ML-r2SCAN+rVV10 predicts that K2BiScSe4 (P2/m) has an electron effective mass m* of 0.61 m₀.
ML-r2SCAN meta-GGA predicts that a (211)-oriented surface of La4CoPdSi2 (I4/mcm, No. 140) has a vacuum work function of 2.71 eV.